These calculated values have been blurred a little, so none is exact

Within approximate r2SCAN, the -5 state of Y on Hf moving with a neighbouring V_Hf in monoclinic HfO2 (remark: The guest and the vacancy have formal charges of one sign, so they may repel, and be kept together only by the definition) is found to have a migration barrier (along [0 0 1]) of 2.38 eV.

Within approximate HSE06, the Ni interstitial with charge 0 in SiC (4H) is found to have a migration barrier (within the (0 0 1) plane) of 1.34 eV.

Within approximate HSE06, Bi replacing a Si atom in diamond cubic Si (space group Fd-3m) is found to have a transition level above valence band (+1/0) of 1.49 eV.

W in place of one Hf atom in HfZrO4 (space group Pc) (an ordered alloy) was studied in approximate HSE06 (remark: some electrons of W_Hf(-3) may be the host's own; some electrons of W_Hf(-4) may be the host's own), where its energy of the -3/-4 transition above the valence band top equals 5.54 eV.

Within approximate HSE06, the Hf-on-Al substitution with a single Al vacancy as its nearest neighbour in α-Al2O3 (remark: v_Al can rearrange into a lower defect) is found to have a neutral-state association energy of 6.31 eV.

The first-neighbour pair formed by one Nb atom in place of a host Zr atom and a single Cl atom replacing O in baddeleyite (ZrO2) was studied in approximate HSE06, where its complex binding energy for total charge +2 equals 0.02 eV.